Machine-learning estimates, not calculations

ML-HSE run on orthorhombic Si2N2O (Cmc21, #36), In_i diffusion, charge state +3 finished: migration barrier = 1.06 eV
estimated HSE run on β-Ga2O3, pair made of interstitial C and interstitial Na finished: complex binding energy for (C_i–Na_i)^{+1} formed from C_i^{0} + Na_i^{+1} (energy cost of separating the pair) = 0.37 eV
estimated HSE run on alpha-quartz SiO2, pair made of substitutional Li on the Si site and substitutional Li on the Si site finished: complex binding energy for (Li_Si–Li_Si)^{-6} formed from Li_Si^{-3} + Li_Si^{-3} (energy cost of separating the pair) = -3.69 eV
estimated HSE run on wurtzite AlN (P63mc), As on N's site next to Be on Al's site finished: complex binding energy for (As_N–Be_Al)^{+4} formed from As_N^{+3} + Be_Al^{0} + h⁺ (energy cost of separating the pair) = 3.08 eV
ML-HSE run on monoclinic HfO2 (P21/c), Sn on Hf's site next to interstitial N finished: complex binding energy for neutral defects (energy cost of separating the pair) = 0.17 eV
ML-estimated HSE run on CuAu-I ordered InGaAs2 (P-4m2, #115), pair made of substitutional O on the As site and interstitial F, compositionally ordered alloy finished: complex binding energy for (O_As–F_i)^{0} formed from O_As^{+1} + F_i^{-1} (energy cost of separating the pair) = 1.13 eV
surrogate HSE run on Si-I, pair made of a substitutional I atom and a substitutional Ni atom (remark: shallow levels aren't counted) finished: (+1/0) donor level above the valence band = 0.88 eV
surrogate HSE run on HfZrO4 (Pc, #7), pair made of substitutional In on the Hf site and substitutional Ta on the Hf site, compositionally ordered alloy (remark: shallow levels aren't counted) finished: acceptor ionization energy (0/−1) = 4.84 eV
ML-predicted HSE run on bixbyite Y2O3, pair made of the O vacancy and interstitial Li finished: complex binding energy for (V_O–Li_i)^{+1} formed from V_O^{0} + Li_i^{+1} (energy cost of separating the pair) = 0.5 eV
ML-predicted HSE run on wurtzite GaN, pair made of substitutional P on the Ga site and interstitial vanadium finished: complex binding energy for neutral defects (energy cost of separating the pair) = 1.77 eV
surrogate HSE run on anatase TiO2 (I41/amd, #141), pair made of substitutional C on the Ti site and substitutional Y on the Ti site finished: complex binding energy for (C_Ti–Y_Ti)^{0} formed from C_Ti^{0} + Y_Ti^{0} (energy cost of separating the pair) = 0.85 eV
ML-HSE run on 2H-WS2, pair made of substitutional Re on the W site and interstitial N (remark: shallow levels aren't counted) finished: (+1/0) donor level above the valence band = 0.25 eV
surrogate r²SCAN run on InP (F-43m), C migration by the vacancy mechanism, zinc-blende, on P's site, paired with a vacancy of P, charge 0 finished: migration barrier = 2.21 eV
ML-estimated HSE run on B3 AlAs, pair made of substitutional Ta on the Al site and interstitial Cl (remark: shallow levels aren't counted) finished: (+2/+1) double donor level above the valence band = 0.48 eV
ML-estimated HSE run on BN (F-43m), Be on B's site next to Sn on B's site finished: complex binding energy for E_F = E_v + E_g/2 (energy cost of separating the pair) = 0.75 eV
ML-estimated HSE run on Cu2O (Pn-3m), Be on Cu's site next to N on O's site finished: complex binding energy for (Be_Cu–N_O)^{0} formed from Be_Cu^{+1} + N_O^{-1} (energy cost of separating the pair) = 1.16 eV
ML-estimated HSE run on 4H-SiC, pair made of substitutional N on the C site and substitutional Re on the Si site finished: complex binding energy for (N_C–Re_Si)^{+2} formed from N_C^{+1} + Re_Si^{+1} (energy cost of separating the pair) = -0.19 eV
ML-r²SCAN run on zincblende ZnSe (F-43m, #216), Cr_i diffusion, charge state +2 finished: migration barrier = 0.78 eV
ML-r²SCAN run on ordered zincblende SiGe (F-43m, #216), Fe_i diffusion, charge state +2 finished: migration barrier = 0.68 eV
estimated HSE run on monoclinic ZrO2 (P21/c), Y on Zr's site next to interstitial O finished: complex binding energy for n-type limit, E_F = E_c (energy cost of separating the pair) = -0.06 eV
surrogate HSE run on rocksalt MgO (Fm-3m, #225), Cu_i diffusion, charge state -1 finished: migration barrier = 0.8 eV
ML-HSE run on 2H-MoS2 (P63/mmc), F on S's site next to Re on Mo's site finished: complex binding energy for (F_S–Re_Mo)^{+1} formed from F_S^{0} + Re_Mo^{+1} (energy cost of separating the pair) = -0.08 eV
ML-estimated HSE run on wurtzite BeO (P63mc, #186), Zr_i diffusion, charge state +4 finished: migration barrier = 2.89 eV
estimated r²SCAN run on Sc2O3 (Ia-3), La migration by the vacancy mechanism, bixbyite, on Sc's site, paired with a vacancy of Sc, charge -3 finished: migration barrier = 2.83 eV
surrogate HSE run on bixbyite In2O3 (Ia-3), P on O's site next to Si on In's site finished: complex binding energy for (P_O–Si_In)^{+6} formed from P_O^{+5} + Si_In^{+1} (energy cost of separating the pair) = 0.28 eV
ML-predicted HSE run on beta-Si3N4 (P63/m), La on Si's site next to interstitial O finished: complex binding energy for (La_Si–O_i)^{-1} formed from La_Si^{-1} + O_i^{0} (energy cost of separating the pair) = 1.15 eV
estimated r²SCAN run on fcc Ir (Fm-3m, #225), diffusion of the Cr_Ir-V_Ir complex finished: migration barrier = 2.39 eV
ML-HSE run on GaSb-I, pair made of substitutional Na on the Ga site and substitutional Sr on the Ga site (remark: shallow levels aren't counted) finished: (−2/−3) triple acceptor level above the valence band = 0.43 eV
ML-HSE run on cubic GaAs, pair made of substitutional F on the As site and substitutional P on the Ga site finished: complex binding energy for (F_As–P_Ga)^{0} formed from F_As^{0} + P_Ga^{0} (energy cost of separating the pair) = 1.92 eV
estimated HSE run on alpha-SnO (P4/nmm, #129), pair made of substitutional Zn on the Sn site and interstitial Cu finished: complex binding energy for (Zn_Sn–Cu_i)^{-1} formed from Zn_Sn^{-2} + Cu_i^{+1} (energy cost of separating the pair) = 0.87 eV
ML-HSE run on α-Al2O3 (R-3c, #167), pair made of substitutional F on the O site and substitutional Nb on the Al site finished: complex binding energy for (F_O–Nb_Al)^{-2} formed from F_O^{-1} + Nb_Al^{-1} (energy cost of separating the pair) = 2.02 eV
surrogate HSE run on hafnon (HfSiO4), pair made of substitutional Al on the Si site and substitutional Fe on the Hf site finished: complex binding energy for (Al_Si–Fe_Hf)^{-2} formed from Al_Si^{-1} + Fe_Hf^{-1} (energy cost of separating the pair) = -0.19 eV